Approximate values from a learned model

Q: What does ML-r2SCAN give for La3Ag9Ga2 [I4122]?
A: The ΔHf is -0.29 eV/atom.

Task: estimate the ML-r2SCAN+U+rVV10 result for KNa₂TiCl₆ [P1].
Answer: ΔHf -2.04 eV/atom

Q: What does ML-r2SCAN give for La₁₁Cu₄Si₆ [C2/m]?
A: The ΔHf is -0.54 eV/atom.

Task: estimate the ML-r2SCAN+U result for SrCu(AsO₄)F [P2₁2₁2₁].
Answer: ΔHf -2.15 eV/atom